{"formula": "BaS₂", "sg": "C2/c, monoclinic", "case": "P_S center", "xc": "ML-HSE06", "remark": "further charges may be stable", "acceptor level (0/-1) above E_v [eV]": 1.54}
{"formula": "TlCa₇W₈O₃₂", "sg": "P4̄, tetragonal", "case": "(100) slab", "xc": "ML-r2SCAN+U+rVV10", "ionisation energy [eV]": 6.39}
{"formula": "MgAl₂O₄", "sg": "Pnma, orthorhombic", "case": "Fe_Mg center, at the defect's most favorable μ limit", "xc": "ML-r2SCAN with HSE06 band edges", "remark": "further charges may be stable", "defect formation enthalpy with the Fermi energy at midgap [eV]": 0.84}
{"formula": "amorphous Si35Ge16Te49", "xc": "ML-r2SCAN+rVV10", "remark": "a learned potential made the glass", "energy of formation from the elements [eV per atom]": 0.07}
{"formula": "Hf₂Fe₂Pt₂GaSn", "sg": "Fm3̄, cubic", "xc": "ML-r2SCAN", "shear modulus μ [GPa]": 52}
{"formula": "Cd2Te2As3P", "sg": "C2", "xc": "ML-r2SCANh", "E_f [eV per atom]": -0.16}
{"formula": "crystalline PdRu electrode on amorphous HfSiO₄", "xc": "ML-r2SCAN", "remark": "a learned potential made the glass; this method failed a lab check", "EWF [eV]": 5.08}
{"formula": "ZrMo₂/Ge(110)", "xc": "ML-r2SCAN with HSE06 band edges", "remark": "this method failed a lab check", "n-type SBH [eV]": 0.50}
{"formula": "Sc2(SeO3)2(SeO4)", "sg": "P21/c", "case": "F on O's site", "xc": "ML-r2SCAN with HSE06 band edges", "remark": "further charges may be stable", "acceptor level (0/-1) above E_v [eV]": 3.36}
{"formula": "amorphous Sb55Ta45 oxynitride with 5% N", "xc": "ML-r2SCAN", "remark": "a learned potential made the glass", "form. energy [eV per atom]": -2.20}
{"formula": "Y₃BC₂Pt", "sg": "Cmcm, orthorhombic", "xc": "ML-r2SCAN", "E_f [eV per atom]": -0.69}
{"formula": "amorphous As46Sc35Mg19 oxide", "xc": "an ML model of a learned potential", "density [g cm⁻³]": 3.75}
{"formula": "GaCoCuGe₂", "sg": "Pmma, orthorhombic", "xc": "ML-r2SCAN", "shear modulus μ [GPa]": 63}
{"formula": "BeAl₂CdAg₂Te₆", "sg": "P1̄, triclinic", "case": "carriers: holes", "xc": "ML-HSE06 with spin-orbit coupling where it matters, averaged at 300 K, over all directions", "average hole effective mass (HSE06) [m_0]": 0.58}
{"formula": "LaPtCu2", "sg": "R3m", "case": "(11-20) surface", "xc": "ML-r2SCAN", "surface energy σ [J/m2]": 1.23}
{"formula": "Sc₈MnZn₂", "sg": "C2/m, monoclinic", "case": "(131̄) slab", "xc": "ML-r2SCAN", "surface energy σ [J/m2]": 1.39}
{"formula": "Ag₂H₃C₆O₄SCl", "sg": "P2₁/c, monoclinic", "xc": "ML-r2SCAN+rVV10", "CBM effective mass [m_0]": 3.2}
{"formula": "AgCuCdAlTe₄", "sg": "P2/m, monoclinic", "xc": "ML-r2SCAN+rVV10", "bulk modulus B_0 [GPa]": 44.4}
{"formula": "MgNiSn₂O₆", "sg": "P1, triclinic", "case": "neutral Va_Mg center, μ_Mg at the Mg-rich limit", "xc": "ML-r2SCAN+U", "formation energy E_f [eV]": 9.23}
{"formula": "SrBi₂Nb₂O₉", "sg": "Cmc2₁, orthorhombic", "case": "W_Nb center", "xc": "ML-HSE06", "remark": "further charges may be stable", "donor level (+1/0) above E_v [eV]": 3.19}
{"formula": "S₀.₈₁Si₀.₁₁Ga₀.₀₈ glass", "xc": "ML-r2SCAN+D3", "remark": "a learned potential made the glass", "estimated band gap excluding tail states [eV]": 2.11}
{"formula": "Na2Tm2US6", "sg": "C2/m", "xc": "ML-r2SCAN", "remark": "without LO-TO splitting", "highest-frequency Γ mode without LO–TO splitting [cm⁻¹]": 302}
{"formula": "Ca₄C₃S", "sg": "P1̄, triclinic", "xc": "ML-r2SCAN", "E_f [eV per atom]": -0.72}
{"formula": "Tl(0001) on Ga2O3(010) (β-gallia structure)", "xc": "ML-r2SCAN+rVV10 with HSE06 band edges", "n-type SBH [eV]": 1.15}